1. Rh2P(100)/Cu2CdSiS4(010) interface: ML-r²SCAN+rVV10 (remark: this method failed a lab check) work per unit area to separate the interface into two free surfaces 1.9 J/m^2
2. Fd-3m PrPt2(111) on Pm-3m SrZrO3(100), fit 3: ML-r²SCAN+rVV10 (remark: this method failed a lab check) work per unit area to separate the interface into two free surfaces 2.1 J/m^2
3. PbTi3O7(100)/CaTiO3(010) interface: ML-r²SCAN+rVV10 (remark: this method failed a lab check) work per unit area to separate the interface into two free surfaces 1.3 J/m^2
4. Li(110)/Ca2Sn(100) interface: ML-r²SCAN+rVV10 (remark: this method failed a lab check) work per unit area to separate the interface into two free surfaces 0.9 J/m^2
5. WSi2(001)/CaP(10-10) interface: ML-r²SCAN+rVV10 (remark: this method failed a lab check) work per unit area to separate the interface into two free surfaces 2.1 J/m^2
6. AlGaN2(100) [wurtzite (11-20)]/CaAl4O7(100) interface: ML-r²SCAN+rVV10 (remark: this method failed a lab check) work per unit area to separate the interface into two free surfaces 1.7 J/m^2
7. hexagonal BN(0001)/CdF2(110) interface: ML-r²SCAN+rVV10 (remark: this method failed a lab check) work per unit area to separate the interface into two free surfaces 0.4 J/m^2
8. ZnSiN2(010)/SrMoO4(001) interface: ML-r²SCAN+rVV10 (remark: this method failed a lab check) work per unit area to separate the interface into two free surfaces 1.8 J/m^2
9. ZnF2(110)/Nb5B6(010) interface, fit 2: ML-r²SCAN+rVV10 (remark: this method failed a lab check) work per unit area to separate the interface into two free surfaces 2.0 J/m^2
10. CaO(100)/InP(100) interface: ML-r²SCAN+rVV10 (remark: this method failed a lab check) work per unit area to separate the interface into two free surfaces 0.8 J/m^2
11. BeTe(110)/CaPtO3(010) interface: ML-r²SCAN+rVV10 (remark: this method failed a lab check) work per unit area to separate the interface into two free surfaces 1.3 J/m^2
12. Ca2Pt3O8(0001)/SrIn2P2(0001) interface: ML-r²SCAN+rVV10 (remark: this method failed a lab check) work per unit area to separate the interface into two free surfaces 1.6 J/m^2
13. P3121 BeF2(10-11) on P21/m Ir4Si5(001): ML-r²SCAN+rVV10 (remark: this method failed a lab check) work per unit area to separate the interface into two free surfaces 1.0 J/m^2
14. Sb2Te3(0001)/RuB2(001) interface: ML-r²SCAN+rVV10 (remark: this method failed a lab check) work per unit area to separate the interface into two free surfaces 1.4 J/m^2
15. V3Si(100)/Cs2ZrCl6(100) interface: ML-r²SCAN+rVV10 (remark: this method failed a lab check) work per unit area to separate the interface into two free surfaces 0.4 J/m^2
16. Cu2SiSe3(010)/InNbO4(11-1) interface, fit 2: ML-r²SCAN+rVV10 (remark: this method failed a lab check) work per unit area to separate the interface into two free surfaces 1.0 J/m^2
17. PtGe2(010)/Lu2Ti2O7(100) interface: ML-r²SCAN+rVV10 (remark: this method failed a lab check) work per unit area to separate the interface into two free surfaces 1.0 J/m^2
18. Fm-3m CaF2(111) on P63/mmc BaAgP(0001): ML-r²SCAN+rVV10 (remark: this method failed a lab check) work per unit area to separate the interface into two free surfaces 0.3 J/m^2
19. Au(111)/Sb2Te(0001) interface: ML-r²SCAN+rVV10 (remark: this method failed a lab check) work per unit area to separate the interface into two free surfaces 1.0 J/m^2
20. Co2FeSi(111)/YB4(110) interface: ML-r²SCAN+rVV10 (remark: this method failed a lab check) work per unit area to separate the interface into two free surfaces 4.5 J/m^2
21. SrAs(10-10)/hexagonal MoS2(0001) interface, fit 2: ML-r²SCAN+rVV10 (remark: this method failed a lab check) work per unit area to separate the interface into two free surfaces 0.7 J/m^2
22. BeS(100)/Ag3AsS4(010) interface: ML-r²SCAN+rVV10 (remark: this method failed a lab check) work per unit area to separate the interface into two free surfaces 0.7 J/m^2
23. I4/mmm In(001) on F-43m HoNiSb(100): ML-r²SCAN+rVV10 (remark: this method failed a lab check) work per unit area to separate the interface into two free surfaces 1.7 J/m^2
24. Os(0001)/Ti2AlN(0001) interface: ML-r²SCAN+rVV10 (remark: this method failed a lab check) work per unit area to separate the interface into two free surfaces 6.5 J/m^2
25. Pm-3m VIr3(110) on F-43m ZnS(100): ML-r²SCAN+rVV10 (remark: this method failed a lab check) work per unit area to separate the interface into two free surfaces 2.7 J/m^2
26. Ti(0001)/Zn2SnO4(011) [spinel (111)] interface, fit 2: ML-r²SCAN+rVV10 (remark: this method failed a lab check) work per unit area to separate the interface into two free surfaces 4.1 J/m^2
27. TiO2(112) [I41/amd]/cubic TaN(100) interface, fit 2: ML-r²SCAN+rVV10 (remark: this method failed a lab check) work per unit area to separate the interface into two free surfaces 2.0 J/m^2
28. tetragonal GeO2(110)/Pd3S(001) interface: ML-r²SCAN+rVV10 (remark: this method failed a lab check) work per unit area to separate the interface into two free surfaces 1.1 J/m^2
29. TiSi2(010) [Fddd]/Cu2ZnSiS4(010) interface: ML-r²SCAN+rVV10 (remark: this method failed a lab check) work per unit area to separate the interface into two free surfaces 1.0 J/m^2
30. PdCoO2(01-12)/Ta4AlC3(0001) interface: ML-r²SCAN+rVV10 (remark: this method failed a lab check) work per unit area to separate the interface into two free surfaces 4.0 J/m^2
31. Ti(0001)/CrB(111) interface: ML-r²SCAN+rVV10 (remark: this method failed a lab check) work per unit area to separate the interface into two free surfaces 5.7 J/m^2
32. Pmn21 Cu3PSe4(110) on Pnma Sr2Ge(100): ML-r²SCAN+rVV10 (remark: this method failed a lab check) work per unit area to separate the interface into two free surfaces 1.5 J/m^2